Surrogate-model predictions

| Crystal | Symmetry | System | Method | Migration barrier [eV] |
|---|---|---|---|---|
| Y3Al5O12 | Ia-3d | Te migration by the vacancy mechanism, garnet, on O's site, paired with a vacancy of O, charge 0 | ML-r2SCAN | 3.81 |